Estimates for ideal, clean interfaces

Calculations on a film of NbC(100) on RbCl(110) with surrogate r2SCAN+rVV10 (remark: this method failed a lab check: work of separation) yield an interface separation energy of 0.41 J/m^2.

With surrogate r2SCAN+rVV10, we obtain for P4/mbm Hf3Si2(110) on I4/mmm TiAl3(101) an interface separation energy of 3.92 J/m^2.

Calculations on a film of Nb2C(201) on Cu3AsS4(010) with surrogate r2SCAN+rVV10 (remark: this method failed a lab check: work of separation) yield an interface separation energy of 3.5 J/m^2.

With surrogate r2SCAN+rVV10, we obtain for the MoN(10−10) (δ-MoN type)–CuPd(110) interface (remark: this method has passed no lab check, and failed one on pairs that react) a work of interfacial separation per unit area of 2.52 J/m^2.

With surrogate r2SCAN+rVV10, we obtain for a film of Sc5Ge3(0001) on ZrGe(001) an interface separation energy of 2.45 J/m^2.

With surrogate r2SCAN+rVV10, we obtain for a film of Tm(10-10) on CsBr(110) (remark: this method failed a lab check: work of separation) an interface separation energy of 0.54 J/m^2.

With surrogate r2SCAN+rVV10, we obtain for a film of Cu(100) on InS(010) (remark: this method failed a lab check: work of separation) an interface separation energy of 1.75 J/m^2.

With surrogate r2SCAN+rVV10, we obtain for a film of HfIr3(110) on ZrMo2(100) an interface separation energy of 5.93 J/m^2.

Calculations on a film of Pd(100) on Mo3Ge(100) with surrogate r2SCAN+rVV10 yield an interface separation energy of 4.67 J/m^2.

Calculations on I4/mmm HfH2(101) on Pmmn Cu3Al(001) with surrogate r2SCAN+rVV10 yield an interface separation energy of 2.46 J/m^2.

With surrogate r2SCAN+rVV10, we obtain for P63/mmc Ta2AlC(0001) on P-3m1 SrMg2As2(0001) (remark: this method failed a lab check: work of separation) an interface separation energy of 2.14 J/m^2.

Calculations on a film of IrF3(01-12) on BaWO4(101) with surrogate r2SCAN+rVV10 yield an interface separation energy of 0.45 J/m^2.

Calculations on a film of body-centered cubic W(100) on Ta2Si(211) with surrogate r2SCAN+rVV10 yield an interface separation energy of 5.19 J/m^2.

Calculations on the Pd2Si(10−11) (Fe2P type)–Ca(111) interface with surrogate r2SCAN+rVV10 (remark: this method has passed no lab check, and failed one on pairs that react) yield a work of interfacial separation per unit area of 2.57 J/m^2.

Calculations on P63mc BeO(10-10) on Fm-3m PbSe(110) with surrogate r2SCAN+rVV10 yield an interface separation energy of 0.51 J/m^2.

Calculations on a film of LaCuO3(01-12) on ScGe(010) with surrogate r2SCAN+rVV10 yield an interface separation energy of 6.06 J/m^2.